| formula | symmetry | case | functional | remark | result |
|---|---|---|---|---|---|
| interface of β-(AlxGa1−x)2O3 (x = 0.25) with β-AlxIn1−xGaO3 (x = 0.75) (substrate: β-AlGaO3(001)) | - | - | an ML model of a dielectric-dependent hybrid + spin-orbit coupling | this method failed a lab check | valence band lineup (β-Al0.5Ga1.5O3 measured from β-Al0.75In0.25GaO3) -0.01 eV |
| silicon-oxygen glass (79 at.% Si and 21 at.% O, 2.191 g/cc) | - | - | ML-r²SCAN+rVV10 | a learned potential made the glass | formation energy per atom -0.55 eV atom⁻¹ |
| Re3B on ZnO(0001) | - | - | ML-DFT-r2SCAN | - | γ_int 2.25 J m-2 |
| Nb5W17GeSb | I4mm | (001) surface | ML-RPBE | - | oxygen adsorption energy calculated with the RPBE functional 0.27 eV |
| SmNi2Ge2 | I-43m | - | ML-DFT-r2SCAN | - | electron-phonon resistivity at 300 K 30.8 micro-ohm cm |
| KCdPO4 | Pnma | - | ML-DFT-r2SCAN | - | hole effective mass 2.97 m₀ |
| BePtO3(2 0 1) slab | Pnma | - | an ML model of the study of adsorption in HSE06+D4 (starting from r²SCAN's structures) | - | energy change on fluorine adsorption using the HSE06 hybrid functional with Grimme's D4 dispersion 0.10 eV |
| SiO2(001) (I-42d) covered by tetragonal Fe2B(001) | - | - | ML-r²SCAN+rVV10 | this method failed a lab check | work per unit area to separate the interface into two free surfaces 2.18 J m-2 |
| crystalline NbTaC2 on amorphous ZrO2 with 4.5 O/nm² between them | - | - | ML-DFT-r2SCAN | a learned potential made the glass; this method failed a lab check | eWF 3.79 eV |
| YPd5P | P4/mmm | - | ML-DFT-r2SCAN | - | shear modulus of elasticity 52 GPa |
| interface of PbZrO3 with PbSnO3 (substrate: Ba0.5Pb0.5TiO3(001)) | - | - | an ML model of a dielectric-dependent hybrid + spin-orbit coupling | this method failed a lab check | valence band lineup (PbZrO3 measured from PbSnO3) 0.38 eV |
| Pm-3m LaMg(100) on I-4 ZnGa2Te4(100) | - | - | ML-r²SCAN+rVV10 with HSE06 band edges | this method failed a lab check | Schottky barrier height for electrons 0.71 eV |
| RhTeP | Cmcm | - | ML-DFT-r2SCAN | - | electron-phonon resistivity at 300 K 36.2 micro-ohm cm |
| SnCN2(0 1 0) slab | Cm | from the bulk band edges | ML-DFT-HSE06 | - | ionization energy 5.10 eV |
| Ca2Zr3S8 | P2/m | - | ML-DFT-r2SCAN | - | static relative permittivity 23.5 |
| MgCd2Te2Se(1 0 0) slab | Cmc2_1 | - | ML-r²SCAN+rVV10 | - | ionization energy 6.03 eV |
| Li2Ba4Cd3As6 | Cmcm | - | ML-DD-RSH-CAM with spin-orbit coupling | - | predicted Eg 0.90 eV |
| C4H6FO6Tb | C2/m | - | ML-DFT-HSE06 | 4f levels left out | predicted Eg 6.55 eV |
| Ni3Ti2O7 | P-1 | - | ML-DFT-HSE06 | - | high-frequency dielectric constant 5.11 |
| Cs2MnV2O6Br2 | Cmm2 | - | ML-r²SCAN+U | - | hole effective mass 12.5 m₀ |
| LaY7O12 | C2/c | - | ML-DFT-r2SCAN | - | direction-averaged coefficient of linear thermal expansion (CLTE) at 300 K 6.7 ppm/°C |
| BaSrY2S5 | Pnnm | - | ML-DFT-r2SCAN | - | shear modulus of elasticity 32.6 GPa |
| Ca2Ta3AlBiBrO12 | P-42m | Ca and Al on each other's sites, charge: 0 | ML-DFT-r2SCAN | - | formation energy of a close antisite pair 2.42 eV |
| PuNCl(10-14) slab | R-3m | - | ML-RPBE | - | hydrogen adsorption energy calculated with the RPBE functional -0.27 eV |
| Bi2OSe2 | P4/nmm | - | ML-r²SCAN+rVV10 | without LO-TO splitting | top zone-centre optical mode 422 cm⁻¹ |
| BaSrAg2Se2F2 | P4mm | - | ML-DFT-r2SCAN | - | static relative permittivity 15.4 |
| LaZrZn2N | P-1 | - | ML-DFT-r2SCAN | - | formation energy -0.89 eV atom⁻¹ |
| NiSb2 on CdS(0001) | - | - | ML-DFT-r2SCAN | - | γ_int 0.70 J m-2 |
| La2Ni5Be5 | Pmmm | - | ML-DFT-r2SCAN | - | predicted Eg 0.00 eV |
| interface of In0.125Al0.375Ga0.5As0.625P0.375 with Zn0.5625Mg0.4375Se0.75Te0.25 (substrate: InP(001)) | - | - | ML-HSE06 + spin-orbit coupling | this method failed a lab check | conduction band lineup (Zn0.5625Mg0.4375Se0.75Te0.25 measured from In0.125Al0.375Ga0.5As0.625P0.375) 0.08 eV |
| hexagonal Ru(0001)/trigonal BiPO4(0001) | - | - | ML-r²SCAN+rVV10 with HSE06 band edges | this method failed a lab check | Schottky barrier height for electrons 2.20 eV |
| Ni5Ga3/InAlAs2(110) interface | - | - | ML-r²SCAN with HSE06 band edges | this method failed a lab check | Schottky barrier height for electrons 0.47 eV |